Estimated by a model fitted to DFT

{"formula": "hafnium zirconate (HfZrO₄)", "sg": "Pc, #7", "case": "Fᵢ-Re_Hf, modeled as an ordered alloy", "xc": "ML-HSE06", "remark": "shallow levels aren't counted", "transition level above valence band (-1/-2) [eV]": 4.67}
{"formula": "wurtzite aluminium nitride", "sg": "P6₃mc, #186", "case": "Y_Al-Fe_Al", "xc": "ML-HSE06", "remark": "shallow levels aren't counted", "transition level above valence band (+1/0) [eV]": 0.55}
{"formula": "2H-molybdenum(IV) sulfide", "case": "Nᵢ-P_S", "xc": "surrogate HSE06", "binding energy (positive if they attract) (between neutral defects) [eV]": 1.94}
{"formula": "monoclinic hafnium dioxide", "sg": "P2₁/c, #14", "case": "Sn_Hf-Lu_Hf", "xc": "ML-predicted HSE06", "remark": "shallow levels aren't counted", "transition level above valence band (+1/0) [eV]": 0.24}
{"formula": "m-zirconium oxide", "case": "Cuᵢ-Sc_Zr", "xc": "surrogate HSE06", "remark": "shallow levels aren't counted", "transition level above valence band (+2/+1) [eV]": 0.68}
{"formula": "α-quartz silicon(IV) oxide", "sg": "P3₂21, #154", "case": "Zn_Si-K_Si", "xc": "ML-HSE06", "binding energy (positive if they attract) (K_Si(+1) + Zn_Si(0) → K_Si–Zn_Si(+1)) [eV]": 3.04}
{"formula": "rutile tin(IV) oxide", "sg": "P4₂/mnm, #136", "case": "Ga_Sn-As_Sn", "xc": "ML-predicted HSE06", "binding energy (positive if they attract) (As_Sn(+1) + Ga_Sn(0) → As_Sn–Ga_Sn(+1)) [eV]": 0.3}
{"formula": "4H-carborundum", "sg": "P6₃mc, #186", "case": "Va_C-Te_C", "xc": "estimated HSE06", "binding energy (positive if they attract) (Te_C(+2) + v_C(+1) → Te_C–v_C(+3)) [eV]": 0.68}